Machine-learning estimates, not calculations

hexagonal MnTe (10-10)/tetragonal CdZnTe₂ (100) [zincblende (110)]
functional: ML-predicted r2SCAN+rVV10
work of interfacial separation: 0.27 J m⁻²

Pnma TiSi(001) on P42/m PdS(101)
functional: ML-predicted r2SCAN+rVV10
remark: this method failed a lab check: work of separation
work of interfacial separation: 2.18 J m⁻²